Properties predicted by machine learning for real and hypothetical materials (not calculations).

ML-HSE06 + spin-orbit coupling run on CdS/GaSb0.6875P0.3125 (substrate: InP(001)) finished: estimated energy gap of CdS = 2.1 eV
ML-r²SCAN run on PbPO3 (P21/m) finished: estimated E_g^dir = 3.4 eV
ML-r²SCAN run on tetragonal Ca2La4Ni3N6 (calcium lanthanum nickel nitride) (I4/mmm) finished: energetic preference for ferromagnetism over the lowest-lying alternative ordering = -2 meV per magnetic atom
ML-r2SCAN + spin-orbit coupling run on cubic Ca3CdSe3S (Pm-3m) finished: spin-splitting energy ΔE (CB) = 0 meV
ML-r2SCAN with HSE06 band edges run on Ti2AlN/AlGaN2(10-10) interface (remark: this method failed a lab check) finished: hole Schottky barrier = 2.7 eV
ML-r²SCAN run on orthorhombic intermetallic YHfZr7Al3 (Cmmm) finished: C12 = 61 GPa
ML-r2SCAN shifted to the HSE06 gap run on orthorhombic Y3VO7 (yttrium vanadium oxide) (C222_1) finished: Δn at 589 nm = 0.08
ML-r2SCAN+rVV10 shifted to the HSE06 gap run on rhombohedral K4La3CeS8 (potassium lanthanum cerium sulfide) (R-3m) finished: long-wavelength index of refraction = 2.0